Crystal	Space group	Method	Result
Ta12SnNi3	R-3c	ML-DFT (r2SCAN)	enthalpy of formation -0.08 eV/atom
Y$_{2}$Pd$_{3}$GaGe$_{4}$	P-4m2	ML-DFT (r2SCAN)	shear modulus 28.1 GPa